Machine-learning estimates, not calculations

When hexagonal aluminum nitride (0001)A on an orthorhombic ruthenium diarsenide (010) substrate is calculated with estimated r2SCAN+rVV10, the work of separation per unit area is 2.25 J/m^2.
When cubic cobalt aluminide (110) on a tetragonal platinum manganese (001) substrate is calculated with estimated r2SCAN+rVV10, the work of separation per unit area is 4.14 J/m^2.
We ran estimated r2SCAN+rVV10 on tetragonal yttrium tetraboride (110) on a tetragonal diplatinum silicide (101) substrate and found that its work of separation per unit area is 3.22 J/m^2.
When orthorhombic CaTi₂O₄ (001) on a cubic gold (111) substrate is calculated with estimated r2SCAN+rVV10, the work of separation per unit area is 2.07 J/m^2.